Estimates, from a fitted model

For each compound: ML-estimated fundamental gap [eV]; ML-estimated heat of formation [eV/at.]; ML-estimated bulk modulus B [GPa]
Ca5In4Te4S7: 2.2 -1.42 39
MnH2: 3.0 -0.12 73
Ti0.29Si0.71N: 2.2 -1.26 140
Dy4InSbS9: 2.0 -1.69 67
NiSnSe3: 0.8 -0.41 39
Sc0.1Ga1.9O3: 5.1 -2.34 190
BiCsTe2: 0.54 -0.63 26
Bi1.84Sc0.16GdO4Cl: 2.4 -2.27 76